Machine-learning estimates, not calculations

compound  symmetry  case  functional  migration barrier [eV]
BeO  P6_3mc  Be-vacancy-assisted migration of Be-site Hf, wurtzite, -2 charge state  ML-predicted HSE06  2.5
C  Fd-3m  Ni interstitial migration, diamond-cubic, +2 charge state  surrogate r²SCAN  1.41